Surrogate-model predictions

Crystal	Theory	Remark	Ideal work of separation [J/m²]
R-3m B(01-12)/R-3c TeO₃(01-12)	estimated r2SCAN+rVV10	-	6.2
I4/mmm In(001)/P2₁/c GeS₂(001)	estimated r2SCAN+rVV10	this method failed a lab check: work of separation	0.3
Pnma NiSi(111) on Fm-3m La(110)	estimated r2SCAN+rVV10	-	2.9
Pna21 ZnSiN2(010) on P-31m BaSb2O6(10-11)	estimated r2SCAN+rVV10	-	1.9
C2/m TaAs₂(20-1)/Cmcm SrSn(010)	estimated r2SCAN+rVV10	-	1.4
P-42₁c Pd₄S(100)/F-43m AlP(110)	estimated r2SCAN+rVV10	this method failed a lab check: work of separation	2.6
P3₂21 SiO₂(01-11)/Pnna BiTaO₄(110)	estimated r2SCAN+rVV10	-	1.8
P6422 TaSi2(0001) on P63mc CdSe(0001)A	estimated r2SCAN+rVV10	this method failed a lab check: work of separation	1.2
Fm-3m LaBi(100)/Pn-3m SiC₂N₄(100)	estimated r2SCAN+rVV10	this method failed a lab check: work of separation	0.9
I4/mmm ZrAl₃(001)/Pm-3n W(100)	estimated r2SCAN+rVV10	-	4.4
Cc Ga₂Se₃(010)/R-3m CdCl₂(0001)	estimated r2SCAN+rVV10	-	0.2
P2₁/m Ir₄Si₅(001)/Cmce LaOS(110)	estimated r2SCAN+rVV10	this method failed a lab check: work of separation	1.6
Pna2₁ CdP₂(100)/Pnma YScO₃(100)	estimated r2SCAN+rVV10	-	0.9
I4₁/amd Mo₂N(101)/Fm-3m GeTe(110)	estimated r2SCAN+rVV10	this method failed a lab check: work of separation	2.7
V(110) bonded to W₅Si₃(101)	estimated r2SCAN+rVV10	this method has passed no lab check, and failed one on pairs that react	5.1
P-6m2 WC(10-10)/P6₃/mmc PdTe(10-10)	estimated r2SCAN+rVV10	-	1.5
F-43m SiC(100)/Pbam PbZrO₃(001)	estimated r2SCAN+rVV10	-	3.4
Fd-3m YPt₂(110)/Pm-3m VTc(111)	estimated r2SCAN+rVV10	-	4.3
Fm-3m Co₂MnAl(110)/P6₃/mmc Zn(0001)	estimated r2SCAN+rVV10	-	2.6
Im-3m Mo(100)/P2₁ HfZrO₄(001) [ferroelectric hafnia (100)]	estimated r2SCAN+rVV10	this method failed a lab check: work of separation	2.3
P-62m Pd₂Si(0001)/P6₃/mmc CuS(0001)	estimated r2SCAN+rVV10	-	1.8
P6₃/mmc Ti(0001)/F-43m CdTe(110)	estimated r2SCAN+rVV10	this method failed a lab check: work of separation	2
I-42d CuAlSe₂(101)/P4₂/mnm MnO₂(110)	estimated r2SCAN+rVV10	-	1.5
P4mm BaTiO₃(210)/R-3m La₂GeI₂(0001)	estimated r2SCAN+rVV10	-	0.4